formula & space group & functional & sunlight absorbed by an opaque piece [%] \\
\hline
MgIrPdIn & R3m & ML-r²SCAN & 37.1 \\
ScZrIn & C2/m & ML-r²SCAN & 43.0 \\
Y2CuAg3 & F222 & ML-r²SCAN & 33.2 \\
Ta6RhPt5 & Immm & ML-r²SCAN & 37.7 \\